ML estimates

tetragonal Sr2PAgN in P4/mmm, No. 123 by ML-r²SCAN => stiffness matrix element C33 147 GPa
LiY2Pd4Ga2 in C2/m by ML-r²SCAN => negative of the ratio of the real to the imaginary part of the permittivity at 633 nm 0.7
monoclinic Y2SnSe4 in C2/m, No. 12 by ML-r2SCAN+rVV10 => predicted direct band gap with SOC 1.3 eV
SrRh6Ga3Si in P-6m2 by ML-r²SCAN => unscreened Drude plasma energy 3.5 eV
orthorhombic Ag2SiS3 in P212121, No. 19 by ML-r²SCAN => DOS effective mass md* of the conduction band 0.3 m₀
orthorhombic CaGeS2 in Pmc21, No. 26 by ML-vdW-DF3-opt2 => magnetic moment 0.00 μ_B/atom
tetragonal Sr6Mg5Zn16Cu6 in P42/mnm, No. 136 by ML-r²SCAN => imaginary part of the interband dielectric function at 2 eV 16
Y2TiAgC in P4/mmm by ML-r²SCAN => stiffness matrix element C12 45 GPa